- In0.3125Al0.6875As/In0.4375Ga0.5625As0.125Sb0.875 on InP(110): ML-HSE06 + SOC (remark: this method failed a lab check) valence band discontinuity ΔE$_{v}$ (positive if higher in In$_{0.3125}$Al$_{0.6875}$As) -1.26 eV
- amorphous W50La42Si8 oxide: ML-r2SCAN+rVV10 (remark: a learned potential made the glass) gravimetric density 6.05 g/cm³
- Ni$_{3}$MoO$_{6}$ (C2/c): ML-r2SCAN+rVV10 rigidity modulus 63 GPa
- CaMgP$_{3}$O$_{2}$N$_{5}$ (P2$_{1}$/c), V$_{\mathrm{N}}$: ML-DD-RSH-CAM (remark: further charges may be stable) (+/0) level relative to the valence band maximum 3.84 eV
- Re (0001) deposited on LiGaO$_{2}$ (100): ML-r2SCAN+rVV10 (remark: this method failed a lab check) work of separation 2.18 J m⁻²
- face-centered cubic osmium, Y at infinite dilution: ML-r²SCAN dissolution energy from the elemental solute 1.72 eV
- ZrTiVO6 (Ama2), (100) surface, from the bulk band edges: ML-HSE IP 7.52 eV
- monoclinic Gd$_{2}$MoO$_{6}$, paired Gd-on-Mo and Mo-on-Gd antisites, charge: 0: ML-r²SCAN energy cost of swapping two nearby atoms 2.83 eV
- As$_{35}$Si$_{17}$Te$_{48}$ glass: ML-r2SCAN+D3 (remark: a learned potential made the glass) estimated gap without tail states 1.19 eV
- YAlS3 (Pnma): ML-r2SCAN+rVV10 estimated VBM–CBM gap 2.39 eV
- Si$_{0.76}$Sc$_{0.16}$Y$_{0.08}$O$_{x}$N$_{y}$ glass (N/(N+O) = 0.22): ML-HSE (remark: a learned potential made the glass) estimated gap with tail states 4.59 eV
- AgCa$_{2}$InS$_{4}$ (I-42m): ML-HSE06+D3 ΔH$_{f}$ -1.32 eV/atom
- Ba$_{5}$Pd$_{4}$S$_{2}$ (Immm), (011) face: ML-vdW-DF3-opt2 work function Φ 2.36 eV
- GaSnAs$_{2}$PdPt (I4/mmm): ML-r²SCAN rigidity modulus 31.5 GPa
- largely disordered La$_{3}$Ir/a-HfO$_{2}$, with 2 O/nm² at the interface: ML-r²SCAN (remark: a learned potential made the glass; this method failed a lab check) metal gate effective work function 3.31 eV
- calcium pyroantimonate (Imma), C$_{\mathrm{Sb}}$: ML-HSE (remark: further charges may be stable) acceptor ionization energy (0/−) 1.26 eV